Rough figures, taken from calculations and perturbed at random

approximate HSE06 gives the Sc_Ga-V_N complex in wurtzite GaN a stabilization energy of the pair in Sc_Ga(0) + v_N(0) → Sc_Ga–v_N(0) of 0.04 eV.